These calculated values have been blurred a little, so none is exact

When B on Ga's site next to a vacancy of Ga in wurtzite GaN in P63mc is calculated with approximate DFT-HSE06 (remark: B_Ga–v_Ga can rearrange into a lower defect), the transition level above valence band (-2/-3) is 2.23 eV.
When Na on Cd's site next to P on Te's site in zinc-blende CdTe in F-43m is calculated with approximate DFT-HSE06, the binding energy (positive if they attract) (Na_Cd(-1) + P_Te(-1) → Na_Cd–P_Te(-2)) is -0.35 eV.
When interstitial Br (Br<sub>i</sub>) diffusion in hexagonal lanthanum(III) oxide in No. 164 (q=-1) is calculated with approximate DFT-r2SCAN, the migration barrier (within the (0 0 1) plane) is 0.76 eV.
When interstitial Mo (Mo<sub>i</sub>) diffusion in β-gallia in No. 12 (q=+4, unpaired electrons: 2) is calculated with approximate DFT-r2SCAN (remark: r2SCAN's barrier changed by +0.31 eV from the smaller supercell to the larger, so it may not be converged in the cell's size; In r2SCAN a form with the displaced host atom further from the guest, or the host further rearranged, lies up to 0.3 eV below the lowest compact form), the migration barrier (along [0 0 1]) is 1.49 eV.
When a defect pair of a substitutional P impurity at the S site and a substitutional O impurity at the S site in 2H-molybdenum(IV) sulfide in No. 194 is calculated with approximate DFT-HSE06, the binding energy (positive if they attract) (between neutral defects) is 0.39 eV.
When W migration by the interstitial mechanism in TiO2 in I41/amd (anatase, charge +4) is calculated with approximate DFT-HSE06, the migration barrier (in all three dimensions) is 1.96 eV.
When Au-vacancy-assisted migration of Au-site Ni in Au (gold) is calculated with approximate DFT-r2SCAN (remark: 2 of the search's elastic bands or relaxations gave no result, which could hide a lower path), the migration barrier (in all three dimensions) is 1.08 eV.
When a defect pair of a substitutional Y impurity at the Hf site and a substitutional Mg impurity at the Hf site in orthorhombic HfO<sub>2</sub> (hafnium dioxide) in No. 29 is calculated with approximate DFT-HSE06, the transition level above valence band (0/-1) is 0.91 eV.